Output of a DFT surrogate for real and hypothetical materials (not first-principles results):

Ir₂Nb₃Ti₁₂Se₂₄ [C2/m]
functional: ML-HSE06
predicted energy band gap: 0.00 eV

Pd₂ZnRuMg [R3m]
functional: ML-HSE06
predicted energy band gap: 0.00 eV

ZnYRbSe₃ [Cmcm]
functional: ML-HSE06
predicted energy band gap: 3.07 eV

KLiF2 [P63/mmc]
functional: ML-DD-r2SCANH
predicted energy band gap: 11.26 eV